Machine-learning estimates, not calculations

We ran ML-r²SCAN+rVV10 on cubic ZnS(110) deposited on orthorhombic Ca2Ga2O5(010) and found that its ideal work of separation is 1.3 J m⁻². When cubic Cu3NbSe4(100) deposited on tetragonal ZnGa2Se4(100) is calculated with ML-r²SCAN+rVV10, the ideal work of separation is 0.41 J m⁻². We ran ML-r²SCAN+rVV10 on orthorhombic Bi2SiO5(100) deposited on tetragonal BaTiO3(210) and found that its ideal work of separation is 1.8 J m⁻². When hexagonal CdSe(11-20) deposited on tetragonal Sr2TiO4(110) is calculated with ML-r²SCAN+rVV10, the ideal work of separation is 0.64 J m⁻². When Pm-3m LaPb3(100) on F-43m NiMnSb(110) is calculated with ML-r²SCAN+rVV10, the ideal work of separation is 1.6 J m⁻². We ran ML-r²SCAN+rVV10 on cubic Co2MnGa(100) deposited on tetragonal CaHI(001) (remark: this method failed a lab check: work of separation) and found that its ideal work of separation is 0.61 J m⁻². When cubic LaPb3(110) deposited on tetragonal Ti2N(110) is calculated with ML-r²SCAN+rVV10, the ideal work of separation is 2.57 J m⁻². When P63/mmc Ta4AlC3(0001) on I4/mcm Co2B(110) is calculated with ML-r²SCAN+rVV10, the ideal work of separation is 5.27 J m⁻². We ran ML-r²SCAN+rVV10 on cubic SrZrO3(100) deposited on tetragonal ZnGeAs2(100) and found that its ideal work of separation is 1.23 J m⁻². When L12 VRh3(100) deposited on hexagonal MgTe(11-20) is calculated with ML-r²SCAN+rVV10 (remark: this method failed a lab check: work of separation), the ideal work of separation is 2.06 J m⁻². We ran ML-r²SCAN+rVV10 on orthorhombic BeSiN2(010) deposited on rhombohedral BaGeF6(01-12) and found that its ideal work of separation is 1.32 J m⁻². We ran ML-r²SCAN+rVV10 on the Na(110)/MoN(10−11) interface (remark: this method has passed no lab check, and failed one on pairs that react) and found that its ideal work of separation is 1.43 J m⁻². When Pm-3m TiRu(100) on P42/mnm RuO2(100) is calculated with ML-r²SCAN+rVV10, the ideal work of separation is 5.74 J m⁻². When fcc Cu(110) deposited on hexagonal ScB2(10-11) is calculated with ML-r²SCAN+rVV10, the ideal work of separation is 3.13 J m⁻². We ran ML-r²SCAN+rVV10 on cubic ScAl3(100) deposited on cubic SrHg(110) and found that its ideal work of separation is 1.76 J m⁻². We ran ML-r²SCAN+rVV10 on F-43m InAs(111)A on Pnma MgB4(100) and found that its ideal work of separation is 0.77 J m⁻².